Approximate values from a learned model for possibly hypothetical materials (not simulated directly).

ML-r2SCAN with HSE06 band edges run on zirconium titanate (space group Pnnm, no. 58), interstitial oxygen (remark: further charges may be stable) finished: ε(+1/0) − Ev = 1.17 eV
ML-DFT-HSE06 run on NaSmSe2 (space group R-3m, no. 166), chlorine replacing selenium (remark: further charges may be stable; 4f levels left out) finished: ε(+1/0) − Ev = 2.52 eV
ML-r2SCAN with HSE06 band edges run on Zn2AlO2N (space group Cmc2_1, no. 36), titanium replacing zinc (remark: further charges may be stable) finished: ε(+1/0) − Ev = 3.25 eV
ML-DFT-HSE06 run on K4ZrO4 (space group P-1, no. 2), oxygen vacancy (remark: further charges may be stable) finished: ε(+1/0) − Ev = 3.28 eV
ML-r2SCAN with HSE06 band edges run on MnO (space group P63mc), Co on Mn's site (remark: further charges may be stable) finished: ε(+1/0) − Ev = 0.96 eV
ML-r2SCAN with HSE06 band edges run on Ga2GeO5 (space group Cmcm, no. 63), silicon replacing gallium (remark: further charges may be stable) finished: ε(+1/0) − Ev = 4.59 eV
ML-r2SCAN with HSE06 band edges run on alpha-Eu2GeS4, nitrogen replacing sulfur (remark: further charges may be stable) finished: ε(+1/0) − Ev = 0.52 eV
ML-r2SCAN with HSE06 band edges run on CdZnO2 (space group Pna21), F on O's site (remark: further charges may be stable) finished: ε(+1/0) − Ev = 1.58 eV
ML-DFT-HSE06 run on Ga7BN8 (space group Cm, no. 8), silicon replacing boron (remark: further charges may be stable) finished: ε(+1/0) − Ev = 3.36 eV
ML-r2SCAN with HSE06 band edges run on Sn3SiS8 (space group C2/m, no. 12), tin antisite on the sulfur site (remark: further charges may be stable) finished: ε(+1/0) − Ev = 1.40 eV
ML-DD-RSH-CAM run on Mg3N2 (space group P63/mmc), N vacancy (remark: further charges may be stable) finished: ε(+1/0) − Ev = 3.17 eV
ML-DFT-HSE06 run on MgHg3S4 (space group P-43m, no. 215), aluminum replacing magnesium (remark: further charges may be stable) finished: ε(+1/0) − Ev = 1.36 eV
ML-DD-RSH-CAM run on AgAlO2 (space group Pna21), Mn on Al's site (remark: further charges may be stable) finished: ε(+1/0) − Ev = 1.16 eV
ML-DFT-HSE06 run on In4AsP3 (space group Amm2, no. 38), hydrogen interstitial defect (remark: further charges may be stable) finished: ε(+1/0) − Ev = 1.08 eV
ML-r2SCAN with HSE06 band edges run on LaVN3 (space group P1), N on V's site (remark: further charges may be stable) finished: ε(+1/0) − Ev = 0.88 eV
ML-DFT-HSE06 run on MoSeS (space group R3m), F on Se's site (remark: further charges may be stable) finished: ε(+1/0) − Ev = 0.61 eV
ML-r2SCAN+rVV10 with HSE06 band edges run on GeSeS (space group P2_1/c, no. 14), fluorine replacing selenium (remark: further charges may be stable) finished: ε(+1/0) − Ev = 1.24 eV
ML-r2SCAN with HSE06 band edges run on indium sesquitelluride (space group P6_122, no. 178), indium vacancy (remark: further charges may be stable) finished: ε(+1/0) − Ev = 0.32 eV
ML-DFT-HSE06 run on PbSnF6 (space group P2/c, no. 13), antimony replacing lead (remark: further charges may be stable) finished: ε(+1/0) − Ev = 3.89 eV
ML-DFT-HSE06 run on MgSiSb2 (space group Pna2_1, no. 33), silicon antisite on the magnesium site (remark: further charges may be stable) finished: ε(+1/0) − Ev = 0.70 eV
ML-DFT-HSE06 run on Zn8Se7S (space group F-43m), Se on Zn's site (remark: further charges may be stable) finished: ε(+1/0) − Ev = 0.54 eV
ML-r2SCAN+rVV10 with HSE06 band edges run on ZnBeSn2As4 (space group I-4, no. 82), silicon replacing beryllium (remark: further charges may be stable) finished: ε(+1/0) − Ev = 1.07 eV
ML-DFT-HSE06 run on CaAl2O(BO3)2 (space group R-3c, no. 167), lanthanum replacing calcium (remark: further charges may be stable) finished: ε(+1/0) − Ev = 5.90 eV
ML-r2SCAN+rVV10 with HSE06 band edges run on K3Ga2P3 (space group P2_1/m, no. 11), interstitial potassium (remark: further charges may be stable) finished: ε(+1/0) − Ev = 1.99 eV